Crystal & Symmetry & Case & Functional & Remark & Result \\
\hline
Mn$_2$ZnSn$_9$Sb$_3$P$_3$ & Cmmm & - & ML-r2SCAN+rVV10 & - & K$_0$ 54 GPa \\
glassy Si-Sc-O-N (cation ratio Si:Sc = 93:7, N/(N+O) = 0.35) & - & - & ML-DFT (r2SCAN) & a learned potential made the glass & estimated E$_g$ including tail states 3.2 eV \\
BaSi$_2$PO$_{10}$ & P$\bar{1}$ & - & ML-DFT (r2SCAN) & - & modulus of rigidity 28 GPa \\
glassy TeYO$_x$ (Te:Y = 53:47) & - & - & ML-r2SCAN+rVV10 & a learned potential made the glass & formation energy -2.3 eV/atom \\
Ca2CdWO6 & P2_1, #4 & - & ML-hybrid DFT (HSE06) & - & estimated energy gap 4.6 eV \\
LaIn(001) surface & Cmcm & - & ML-DFT (r2SCAN) & - & γ$_{surf}$ 0.9 J m⁻² \\
Cu3GaAl2Se6 & C2 & Fe on Cu's site & ML-hybrid DFT (HSE06) & further charges may be stable & donor level (+/0) above E$_v$ 1.1 eV \\
PtTe/1L Bi$_2$Se$_3$ contact & - & - & ML-r2SCAN+rVV10 with HSE06 band edges & this method failed a lab check & n-type Schottky barrier -0.5 eV \\
Ca6ZnMnO8 & P4/mmm & (001) surface & ML-r2SCAN+U & - & γ$_{surf}$ 0.7 J m⁻² \\
GaSbS$_3$ & Pnma & substitutional Eu impurity at the Sb site & ML-r2SCAN+rVV10 with HSE06 band edges & further charges may be stable & acceptor ionization energy (0/-) 1.1 eV \\
RbHoP$_2$O$_7$ & P2$_1$/c & P interstitial & ML-hybrid DFT (HSE06) & further charges may be stable; 4f levels left out & donor level (+/0) above E$_v$ 4.4 eV \\
Pm$\bar{3}$n Nb$_3$Pt(100) on F$\bar{4}$3m CdS(110) & - & - & ML-r2SCAN+rVV10 with HSE06 band edges & this method failed a lab check & n-type Schottky barrier 0.0 eV \\
La$_2$NIF$_2$ & C2/m & - & ML-r2SCAN+rVV10 & - & hole eff. mass 2.8 mₑ \\
KBaAs & P4/nmm & (001) surface & ML-DFT (r2SCAN) & - & VBM depth below vacuum 2.1 eV \\
FePdAg$_4$ & P4/mmm & - & ML-DFT (r2SCAN) & - & estimated energy gap 0.0 eV \\
Ba2SrCaPd & P4/mmm & - & ML-DFT (r2SCAN) & - & ħω_p 2.5 eV \\